Estimated by a model fitted to DFT

Crystal	Symmetry	System	Functional	Result
bulk 2H-WS2	-	substitutional Mg on the W site paired with substitutional F on the S site at nearest-neighbour distance	ML-HSE06	binding energy for E_F pinned at mid-gap 2.26 eV
InGaZnO4	P2/m	complex of zirconium on the gallium site and zirconium replacing a gallium atom, an ordered alloy	estimated HSE06	fixed-charge binding energy for Zr_Ga(+1) + Zr_Ga(+1) → Zr_Ga–Zr_Ga(+2) -0.1 eV